crystal	space group	functional	maximum local spin magnetic moment μ$_{spin}$ within a sphere [μ_B]
Sc$_4$Cr$_2$Si$_3$C$_3$	C2/c	ML-DFT (r2SCAN)	1.30
SrFeTaO$_5$	C2/c	ML-r2SCAN+U	3.80
CaFe$_2$(V$_2$O$_7$)$_2$	P-1	ML-r2SCAN+U	4.04
Zr$_6$Cd$_9$Fe$_3$Ag$_2$Ir$_4$	Pmmm	ML-DFT (r2SCAN)	2.62